Machine-learning estimates, not calculations

[ML-r2SCAN+rVV10] film of Pnma Pt3Ge2(001) on Fm-3m Pd(111): interfacial work of separation = 2.82 J/m²
[ML-r2SCAN+rVV10] film of C2/m HgCdO2(11-1) on P-3m1 Cs2PtC2(10-10): interfacial work of separation = 0.54 J/m²
[ML-r2SCAN+rVV10] F-43m InP(100) on I-42d ZnSiAs2(101): interfacial work of separation = 1.12 J/m²
[ML-r2SCAN+rVV10] film of P4/mmm MnIr(110) on I-42d AgInSe2(110) (remark: this method failed a lab check: work of separation): interfacial work of separation = 1.98 J/m²
[ML-r2SCAN+rVV10] film of P63/mmc Mg(0001) on Pm-3m SrHg(111): interfacial work of separation = 1.28 J/m²
[ML-r2SCAN+rVV10] film of I4/m Ti4O5(101) on P4/nmm HfSiS(001): interfacial work of separation = 1.69 J/m²
[ML-r2SCAN+rVV10] I41/amd YSi2(001) on Fm-3m NdS(100): interfacial work of separation = 1.44 J/m²
[ML-r2SCAN+rVV10] film of R-3m SrSn2As2(0001) on Pm-3m FeNi3(100): interfacial work of separation = 1.83 J/m²
[ML-r2SCAN+rVV10] film of Im-3m W(100) on Pm-3m ScPd3(100): interfacial work of separation = 4.39 J/m²
[ML-r2SCAN+rVV10] film of I41/amd BaCu2O2(001) on P-3m1 CaMg2Sb2(0001): interfacial work of separation = 1.56 J/m²
[ML-r2SCAN+rVV10] film of F-43m ScPdSb(110) on R-3m RbLaS2(10-14): interfacial work of separation = 0.85 J/m²
[ML-r2SCAN+rVV10] film of P213 RhSi(111) on I4/mmm Bi2O2Se(112) (remark: this method failed a lab check: work of separation): interfacial work of separation = 1.72 J/m²
[ML-r2SCAN+rVV10] film of Pmmn Ag3Sn(100) on R-3m B6P(0001) (remark: this method failed a lab check: work of separation): interfacial work of separation = 2.47 J/m²
[ML-r2SCAN+rVV10] film of Pm-3m LiTl(110) on Fm-3m PrH2(111): interfacial work of separation = 1.03 J/m²
[ML-r2SCAN+rVV10] film of I4/mmm TiAl3(001) on Amm2 SrNb6O16(010) (remark: this method failed a lab check: work of separation): interfacial work of separation = 2.28 J/m²
[ML-r2SCAN+rVV10] film of Ibam V6Si5(011) on Cmcm ZrSi2(021): interfacial work of separation = 2.8 J/m²
[ML-r2SCAN+rVV10] film of Fm-3m Ag(110) on Pnma BaH2(100) (remark: this method failed a lab check: work of separation): interfacial work of separation = 1.23 J/m²
[ML-r2SCAN+rVV10] film of P213 CoSi(110) on Fd-3m NdMg2(110): interfacial work of separation = 2.86 J/m²
[ML-r2SCAN+rVV10] film of Fm-3m Co2FeGa(100) on Im-3m Ir3Ge7(100): interfacial work of separation = 3.12 J/m²
[ML-r2SCAN+rVV10] film of Pmmn Cu3Sn(001) on R3m NiS(11-20): interfacial work of separation = 1.44 J/m²
[ML-r2SCAN+rVV10] Cmcm LaRh(010) on R-3c Al2O3(0001) (remark: this method failed a lab check: work of separation): interfacial work of separation = 2.27 J/m²
[ML-r2SCAN+rVV10] film of Pmmn CuTe(001) on Fm-3m Ni(100): interfacial work of separation = 1.71 J/m²
[ML-r2SCAN+rVV10] film of I4/mmm Pa(101) on Imm2 Cu2GeTe3(010): interfacial work of separation = 2.45 J/m²
[ML-r2SCAN+rVV10] film of P63/mmc Pt2Si3(0001) on F-43m AlAs(111)A (remark: this method failed a lab check: work of separation): interfacial work of separation = 1.72 J/m²
[ML-r2SCAN+rVV10] I-42m Cu2ZnGeS4(001) on I-4 ZnAl2Te4(100): interfacial work of separation = 0.28 J/m²
[ML-r2SCAN+rVV10] film of Fm-3m Rh2P(100) on Fm-3m TiC(100): interfacial work of separation = 3.64 J/m²
[ML-r2SCAN+rVV10] film of P63/mmc Pt2Si3(0001) on P63/mmc Hf(0001): interfacial work of separation = 3.98 J/m²
[ML-r2SCAN+rVV10] Pnma Mg2SiO4(010) on P212121 Ag2GeO3(010): interfacial work of separation = 1.84 J/m²
[ML-r2SCAN+rVV10] film of Pnma NiSi(111) on Cmcm BaZnOS(001) (remark: this method failed a lab check: work of separation): interfacial work of separation = 0.94 J/m²
[ML-r2SCAN+rVV10] film of C2/c BiVO4(110) on P63/mmc BN(0001): interfacial work of separation = 0.34 J/m²
[ML-r2SCAN+rVV10] Fm-3m YH2(110) on Im-3m Cr(110): interfacial work of separation = 1.9 J/m²
[ML-r2SCAN+rVV10] Fm-3m LaTe(100) on Cmc21 WP2(010): interfacial work of separation = 1.83 J/m²